About these data: all values are estimated by a machine-learned model of the named method and are neither calculated nor measured. Some random noise has been added.

With the ML-predicted HSE06 functional, the binding energy (neutral pair from neutral constituents, positive means attraction) for a Zr(Ge)-v(O) pair in α-quartz germanium(IV) oxide works out to about 0.0 eV.
ML-predicted HSE06 puts the binding energy (positive if they attract) (between neutral defects) for P on Ge's site next to interstitial W in rutile GeO2 (P42/mnm) at 1.5 eV.
If ML-predicted HSE06 is used for a Na–Sc defect pair (Na_Sn–Scᵢ) in cassiterite (stannic oxide), the resulting binding energy (positive if they attract) (between neutral defects) is about 7.75 eV.
For a vanadium interstitial complexed with a Mn dopant on a Hf site in HfSiO₄ (No. 141), ML-predicted HSE06 gives the Eb (neutral defects, energy released on pairing) as about 8.9 eV.
Note on Sn on Ca's site next to vanadium on Ca's site in CaF2 (Fm-3m): binding energy (positive if they attract) (between neutral defects) with ML-predicted HSE06 is about 1.4 eV.
Property: binding energy of the complex (neutral defects, > 0 is attractive); system: Sn on Zr's site next to Y on Zr's site in monoclinic ZrO2 (P21/c); ML-predicted HSE06 value: 0.9 eV.
Note on the Mo monovacancy in 1L MoS2 after capturing the Au adatom: neutral-pair binding energy with ML-predicted HSE06 is 3.0 eV.
Modelling the Cl_O-Ti_i associate in rutile tin dioxide (P42/mnm) with ML-predicted HSE06, one finds that the binding energy of the complex (positive if bound) for neutral defects is -0.52 eV.
The entry for the nearest-neighbour configuration of an extra S atom on the monolayer and one Zr atom adsorbed on the sheet in 1L MoTe2 records the ML-predicted HSE06 binding energy (separated minus paired, all defects neutral) as 1.84 eV.
For a pair made of a Bi-for-O substitution and a Cu interstitial defect in HfO2 (Pca2_1, No. 29), the binding energy (positive if they attract) (between neutral defects) expected from ML-predicted HSE06 is 3.5 eV.
The pairing energy for neutral defects (positive = bound) obtained with ML-predicted HSE06 for the (Br(O)–Sb(O)) defect complex in alpha-quartz silica is about 3.4 eV.
